# Learned estimates of DFT results for real and hypothetical materials (not calculations)

Within ML-r²SCAN, rubidium trifluorozincate (I2₁2₁2₁) is found to have a hole eff. mass of 2.6 m_e.
the junction between Hg₀.₄₃₇₅Zn₀.₂₅Cd₀.₃₁₂₅Se and InAs₁₋ₓSbₓ (x = 0.125) grown on In₀.₉₃₇₅Al₀.₀₆₂₅As₀.₄₃₇₅Sb₀.₅₆₂₅(001) was studied in ML-HSE06+SOC (remark: this method failed a lab check), where its conduction band offset Ec(InAs₀.₈₇₅Sb₀.₁₂₅) − Ec(Hg₀.₄₃₇₅Zn₀.₂₅Cd₀.₃₁₂₅Se) equals 0.0 eV.
The (10-12) face of Sc₃GeBi₂ (P6₃/mmc) was studied in ML-r²SCAN, where its surface formation energy equals 0.8 J/m².
crystalline Si3VC4 on amorphous Al2O3 was studied in ML-r²SCAN (remark: a learned potential made the glass), where its work per unit area to separate the interface without relaxation equals 1.7 J/m².
Within ML-r2SCAN+rVV10, Cs₄Zn₅Cu₆Sn₅O₂₀ (Pm) is found to have a formation energy of -1.5 eV atom⁻¹.
S_P in calcium metaphosphate (C2/m) was studied in ML-DD-RSH-CAM (remark: further charges may be stable), where its charge-state transition level (+1/0) referenced to the VBM equals 6.0 eV.
Within ML-r²SCAN, Co₂CuPd₁₂ (Pm) is found to have a Drude plasma energy ħΩ_p of 4.8 eV.
Within ML-r2SCAN+rVV10, amorphous As45Si36Te19 (remark: a learned potential made the glass) is found to have a modulus of elasticity of 37 GPa.
The (2 0 -1) face of LiHfMg₂Ga₄ (C2/m) was studied in ML-r2SCAN+rVV10, where its surface formation energy equals 1.0 J/m².
terbium orthoniobate (I4₁/amd) was studied in ML-HSE, where its formation energy equals -3.3 eV atom⁻¹.
Mg_Si in TiFeRuSi (F-43m) was studied in ML-DD-RSH-CAM (remark: further charges may be stable), where its charge-state transition level (0/−1) referenced to the VBM equals 0.0 eV.
the fcc Ag(110)/orthorhombic InBr(010) contact, coincidence cell 2 was studied in ML-r2SCAN+rVV10 with HSE06 band edges (remark: this method failed a lab check), where its electron Schottky barrier equals 0.6 eV.
Within ML-r²SCAN, CaTe₂O₇ (Imma) is found to have a predicted bandgap energy of 1.4 eV.
Within ML-HSE06+SOC, In0.5625Ga0.4375As/In0.5Al0.5As on GaAs0.375Sb0.625(001) (remark: this method failed a lab check) is found to have a conduction band offset Ec(In₀.₅Al₀.₅As) − Ec(In₀.₅₆₂₅Ga₀.₄₃₇₅As) of 0.5 eV.
Y₁₂Ta₂GaB₃N (Cm) was studied in ML-r²SCAN, where its intrinsic resistivity at 300 K equals 216 μΩ-cm.
Within ML-r²SCAN, the (1 2 0) face of TiNi₅Al₂ (Cmmm) is found to have an electron work function of 4.7 eV.